Estimated by a model fitted to DFT

ML-estimated r2SCAN predicts that Fe migration by the interstitial mechanism in ZrO2 (space group P42/nmc) (tetragonal, charge 0) has a migration barrier of 1.49 eV.
ML-predicted HSE06 gives Ta on Hf's site next to interstitial N in HfO2 (space group Pca21) an association energy (Ta<sub>Hf</sub><sup>-1</sup> + N<sub>i</sub><sup>-1</sup> → (Ta<sub>Hf</sub>-N<sub>i</sub>)<sup>-2</sup>, positive = bound) of 0.4 eV.
ML-predicted HSE06 gives a Ga–Zr defect pair (Ga<sub>O</sub>–Zr<sub>Zn</sub>) in B4 zinc monoxide an association energy (Ga<sub>O</sub><sup>+1</sup> + Zr<sub>Zn</sub><sup>+2</sup> → (Ga<sub>O</sub>-Zr<sub>Zn</sub>)<sup>+3</sup>, positive = bound) of -0.63 eV.
surrogate HSE06 predicts that a Cr–Li defect pair (Cr<sub>i</sub>–Li<sub>i</sub>) in wurtzite gallium mononitride (space group P6<sub>3</sub>mc, #186) has an association energy (Cr<sub>i</sub><sup>+2</sup> + Li<sub>i</sub><sup>+1</sup> → (Cr<sub>i</sub>-Li<sub>i</sub>)<sup>+3</sup>, positive = bound) of -0.64 eV.
estimated HSE06 predicts that Zn migration by the vacancy mechanism in SiC (space group F-43m) (3C, on Si's site, paired with a vacancy of Si, charge +2) has a migration barrier of 4.89 eV.
estimated r2SCAN predicts that Cr diffusing interstitially in Al<sub>2</sub>O<sub>3</sub> (aluminum(III) oxide) (space group R-3c, #167) (corundum, q=0) has a migration barrier of 2.64 eV.
ML-estimated r2SCAN gives Au diffusing interstitially in Ga<sub>2</sub>O<sub>3</sub> (gallium sesquioxide) (space group C2/m, #12) (β-phase, q=+2) a migration barrier of 0.65 eV.
surrogate HSE06 predicts that a C–Cl defect pair (C<sub>B</sub>–Cl<sub>i</sub>) in cubic boron nitride has an association energy (C<sub>B</sub><sup>+1</sup> + Cl<sub>i</sub><sup>+1</sup> → (C<sub>B</sub>-Cl<sub>i</sub>)<sup>+2</sup>, positive = bound) of -0.21 eV.
ML-estimated HSE06 gives interstitial Na next to interstitial Si in diamond cubic Si (space group Fd-3m) an association energy (Na<sub>i</sub><sup>+1</sup> + Si<sub>i</sub><sup>-1</sup> + e⁻ → (Na<sub>i</sub>-Si<sub>i</sub>)<sup>-1</sup>, positive = bound) of 1.23 eV.
ML-HSE06 gives a Cr–Sn defect pair (Cr<sub>Ge</sub>–Sn<sub>Ge</sub>) in zinc-blende SiGe (ordered alloy structure) an association energy (Cr<sub>Ge</sub><sup>+2</sup> + Sn<sub>Ge</sub><sup>0</sup> → (Cr<sub>Ge</sub>-Sn<sub>Ge</sub>)<sup>+2</sup>, positive = bound) of 0.02 eV.
ML-predicted HSE06 gives Sr on Mg's site next to interstitial F in MgO (space group Fm-3m) an association energy (neutral pair from neutral constituents, positive = bound) of 0.63 eV.
surrogate HSE06 gives Br on O's site next to interstitial F in α-quartz SiO2 (space group P3221) an association energy (neutral pair from neutral constituents, positive = bound) of 5.91 eV.
ML-predicted r2SCAN predicts that Ag diffusing interstitially in C (carbon) (space group Fd-3m, #227) (diamond-cubic, q=0) has a migration barrier of 1.86 eV.
ML-predicted HSE06 predicts that an Ag–C defect pair (Ag<sub>Mo</sub>–C<sub>S</sub>) in 2H-moly disulfide (space group P6<sub>3</sub>/mmc, #194) (remark: shallow levels aren't counted) has an ε(-1/-2) − E<sub>v</sub> of 1.03 eV.
surrogate HSE06 predicts that a Sn–Be defect pair (Sn<sub>Ge</sub>–Be<sub>i</sub>) in diamond-cubic germanium has an association energy (Sn<sub>Ge</sub><sup>0</sup> + Be<sub>i</sub><sup>0</sup> → (Sn<sub>Ge</sub>-Be<sub>i</sub>)<sup>0</sup>, positive = bound) of 0.16 eV.
ML-estimated HSE06 predicts that an In–Fe defect pair (In<sub>Si</sub>–Fe<sub>i</sub>) in β-trisilicon tetranitride (remark: shallow levels aren't counted) has an E<sub>c</sub> − ε(0/-1) of 2.01 eV.
ML-predicted HSE06 predicts that a La–Ta defect pair (La<sub>Be</sub>–Ta<sub>Be</sub>) in wurtzite beryllium monoxide (space group P6<sub>3</sub>mc, #186) has an association energy (Fermi level in the middle of the gap, positive = bound) of -0.19 eV.
ML-predicted HSE06 predicts that Ge on W's site next to Ni on W's site in 2H-WS2 (space group P63/mmc) (remark: shallow levels aren't counted) has an ε(0/-1) − E<sub>v</sub> of 0.19 eV.
ML-estimated HSE06 gives a La–vacancy defect pair (La<sub>Zn</sub>–V<sub>O</sub>) in InGaZnO<sub>4</sub> (indium gallium zinc oxide) (space group P2/m, #10) (ordered alloy structure) an association energy (La<sub>Zn</sub><sup>+1</sup> + V<sub>O</sub><sup>+2</sup> → (La<sub>Zn</sub>-V<sub>O</sub>)<sup>+3</sup>, positive = bound) of -0.44 eV.
estimated HSE06 predicts that Be on Sn's site next to Zn on Sn's site in rutile SnO2 (space group P42/mnm) has an association energy (Be<sub>Sn</sub><sup>+1</sup> + Zn<sub>Sn</sub><sup>0</sup> → (Be<sub>Sn</sub>-Zn<sub>Sn</sub>)<sup>+1</sup>, positive = bound) of 1.47 eV.
ML-predicted HSE06 gives Ga on Ti's site next to In on Ti's site in rutile TiO2 (space group P42/mnm) an association energy (Ga<sub>Ti</sub><sup>-1</sup> + In<sub>Ti</sub><sup>-1</sup> → (Ga<sub>Ti</sub>-In<sub>Ti</sub>)<sup>-2</sup>, positive = bound) of -0.07 eV.
estimated HSE06 predicts that a S–Ti defect pair (S<sub>O</sub>–Ti<sub>In</sub>) in bixbyite diindium trioxide (space group Ia-3, #206) has an association energy (S<sub>O</sub><sup>0</sup> + Ti<sub>In</sub><sup>+1</sup> → (S<sub>O</sub>-Ti<sub>In</sub>)<sup>+1</sup>, positive = bound) of 0.05 eV.